Estimates from a network trained on simulations for real and hypothetical materials (not simulated directly)

Q: What does ML-r2SCAN give for a-Si0.54Mg0.46O1.54 (remark: a learned potential made the glass)?
A: The ΔE_form is -2.92 eV atom⁻¹.

Task: estimate the ML-r²SCAN+rVV10 result for the (101) facet of AlIn3Sb4 in I-42m, No. 121 (from the bulk band edges).
Answer: ionization potential 4.67 eV